Formula  Symmetry  Theory  Result
As2S5  P-1  ML-r²SCAN  distance to the next valence band 0.125 eV
Au8ZnCu2  C2/m  ML-r²SCAN  unscreened plasma energy of free electrons 7.68 eV
Sr₆TeC₆Se  Cm, No. 8  ML-HSE06  estimated least direct gap 2.26 eV
K8CaTh4Mg3S16  R-3  ML-r2SCAN+rVV10  gap slope with pressure -27 meV/GPa
Na₂SeI₆  R3̄, No. 148  ML-r2SCAN+rVV10 shifted to the HSE06 gap  estimated onset above band gap 0.097 eV
NiCa₃Se₂  Immm, No. 71  ML-r2SCAN + SOC  conduction spin splitting 0.0 meV
Bi(AsF6)F  P21/c  ML-r2SCAN+rVV10 shifted to the HSE06 gap  refractive index at 589 nm (along c) 1.67
Al₄MgSe₈  Pm, No. 6  ML-r2SCAN+U and HSE06  largest longitudinal d 6.0 pC/N